Estimates from a network trained on simulations for real and hypothetical materials (not calculations):

With ML-DFT (r2SCAN), we obtain for Cu2GeO2S2Zn(110) surface in Pmn21, No. 31 a surface energy γ of 0.4 J/m^2.
Calculations on Ac6WO12 in R-3 (temperature: 300) with ML-DFT (r2SCAN) yield a κL (avg., isotopically pure, 300 K, r2SCAN-BTE) of 3.1 W/(m K).